Within ML-r2SCAN with HSE06's shift, amorphous Ge47As53 (remark: a learned potential made the glass; this method failed a lab check) is found to have an estimated Tauc gap of 0.61 eV.
Within ML-DFT (r2SCAN), crystalline NbWC2/a-Al2O3 (remark: a learned potential made the glass) is found to have a unrelaxed work of separation of 1.10 J/m².
Within ML-DFT (PBEsol), Cu3Pd4V2 (11-23) [R3m, rhombohedral] is found to have a surface energy of 1.95 J/m².
the P63/mmc Co (0001)/I4/mmm Ca4Bi2O (001) contact was studied in ML-r2SCAN+rVV10 with HSE06 band edges (remark: this method failed a lab check), where its electron barrier equals 0.33 eV.
Within ML-r2SCAN with HSE06 band edges, the Nb2Se3/Ge (111) interface (remark: this method failed a lab check) is found to have an electron barrier of 0.53 eV.
Within ML-r2SCAN+rVV10 with HSE06 band edges, Pnma Sr3GeO(100) on Pnma GeSe(100) is found to have a valence offset (film less substrate) of 1.11 eV.
Within ML-r2SCAN+rVV10, amorphous Si76Ti15Mg9 oxide (remark: a learned potential made the glass) is found to have a Young's modulus of 68 GPa.
ordered LiAl4Si0.5Ge0.5As3 [P-1, triclinic] was studied in ML-r2SCAN+D4, where its estimated band gap equals 1.01 eV.
Within ML-r2SCAN+rVV10, Fr2H4Pt [I4/mmm, tetragonal] is found to have an estimated band gap of 2.88 eV.
Within an ML model of a dielectric-dependent hybrid + spin-orbit coupling, the junction between PbSnO3 and SrHf0.75Sn0.25O3 grown on SrTiO3(001) (remark: this method failed a lab check) is found to have a hole barrier from the first layer into the second of 1.08 eV.
Ge16H13NO5 [P-1, triclinic] was studied in ML-r2SCAN+rVV10, where its hole mass equals 1.43 m_e.
Within ML-DFT (r2SCAN), BaY3Mg6Ag2 [P-42m] is found to have an estimated band gap of 0.00 eV.
Within ML-DFT (r2SCAN), Pd5Sn [Cmmm, orthorhombic] is found to have an estimated band gap of 0.00 eV.
As4Er3Pd8 [Fm-3m, cubic] was studied in ML-DFT (r2SCAN), where its bulk modulus equals 139 GPa.
Within ML-r2SCAN, without spin-orbit coupling, over all directions, Ba3Ni7O10 [Pmmn, orthorhombic] is found to have an electron effective mass of 2.9 electron masses.
ordered BeAl1.75Ga0.25O4 [P-1, triclinic] was studied in ML-DD-r2SCANH with spin-orbit coupling, where its estimated band gap equals 9.73 eV.
the junction between β-Al1.25In0.25Ga0.5O3 and β-AlIn0.25Ga0.75O3 grown on β-Al1.25In0.5Ga0.25O3(010) was studied in an ML model of a dielectric-dependent hybrid + spin-orbit coupling (remark: this method failed a lab check), where its hole barrier from the first layer into the second equals -0.07 eV.
O10Pb2Se3V [P21/c, monoclinic] was studied in ML-r2SCAN+U+rVV10, where its formation energy equals -1.40 eV per atom.
Within ML-DFT (r2SCAN), CaInNi [C2/m, monoclinic] is found to have a bulk modulus of 55 GPa.
AlRh7Si2 [I4/mmm, tetragonal] was studied in ML-DFT (r2SCAN), where its shear modulus equals 91 GPa.
Within ML-r2SCANh, Mo2Nb2O11 [P21212, orthorhombic] is found to have an estimated band gap of 3.09 eV.
the junction between PbHf0.5Ge0.5O3 and PbHfO3 grown on Sr0.5Pb0.5TiO3(001) was studied in an ML model of a dielectric-dependent hybrid + spin-orbit coupling (remark: this method failed a lab check), where its hole barrier from the first layer into the second equals -0.07 eV.
barium metatantalate [Pbam, orthorhombic] was studied in ML-DFT (r2SCAN), where its hole mass equals 2.29 m_e.
Cs3Si8 [P21/c, monoclinic] was studied in ML-DFT (r2SCAN), where its electron effective mass equals 1.05 electron masses.
Within ML-r2SCAN+rVV10 with HSE06 band edges, a TaN (100) contact to 1L PbI2 (remark: this method failed a lab check) is found to have an electron barrier of 0.54 eV.
Within ML-DFT (r2SCAN), Ca2LaOSn [P4/mmm, tetragonal] is found to have a plasma frequency of 3.27 eV.
IO4Pr3 [Cmcm, orthorhombic] was studied in ML-DFT (r2SCAN), where its shear modulus equals 26.7 GPa.
Within ML-DFT (r2SCAN), amorphous La0.74Pd0.26 (remark: a learned potential made the glass; the modulus is about 15% above a fully relaxed glass's) is found to have a Young's modulus of 31.5 GPa.
Within ML-DFT (r2SCAN), largely disordered BaRu/a-Al2O3 (remark: a learned potential made the glass; this method failed a lab check) is found to have an effective work function of 3.11 eV.
Within ML-r2SCAN with HSE06 band edges, Mg on In's site in Ba2InO3F [P4/nmm] (remark: further charges may be stable) is found to have a transition level above valence band (0/-1) of 0.68 eV.
Within ML-r2SCAN+rVV10, amorphous Te0.66Pb0.34O1.66 (remark: a learned potential made the glass) is found to have a Young's modulus of 33.0 GPa.
the junction between In0.5Ga0.5As and Al0.5Ga0.5As grown on GaAs(001) was studied in ML-HSE06 + spin-orbit coupling (remark: this method failed a lab check), where its electron barrier from the first layer into the second equals 0.74 eV.